Estimated by a model fitted to DFT

We ran ML-r²SCAN+rVV10 on the tantalum diboride (0001)/dysprosium(101̄0) interface and found that its work of separation is 4.35 J/m².
When the Ba₃P₂O₈(0001)/yttrium platinum antimonide (100) interface is calculated with ML-r²SCAN+rVV10, the work of separation is 0.38 J/m².
When the MgAu(110)/gold(I) bromide (001) interface is calculated with ML-r²SCAN+rVV10 (remark: this method failed a lab check: work of separation), the work of separation is 0.44 J/m².
We ran ML-r²SCAN+rVV10 on the AlInAs₂(112) [zincblende (110)]/cesium lead fluoride (110) interface and found that its work of separation is 0.68 J/m².
We ran ML-r²SCAN+rVV10 on the nickel subsulfide (101̄1)/InGaO₃(0001) interface (remark: this method failed a lab check: work of separation) and found that its work of separation is 0.65 J/m².
When the Ta₄N₅(100)/barium zincate (101̄0) interface is calculated with ML-r²SCAN+rVV10 (remark: this method failed a lab check: work of separation), the work of separation is 2.22 J/m².
When an indium(101) coating on aluminum fluoride (011̄2) is calculated with ML-r²SCAN+rVV10 (remark: this method failed a lab check: a work of adhesion's change between two substrates), the work of separation is 0.26 J/m².
We ran ML-r²SCAN+rVV10 on the Gd₂BiO₂(001)/ruthenium aluminide (100) interface and found that its work of separation is 3.61 J/m².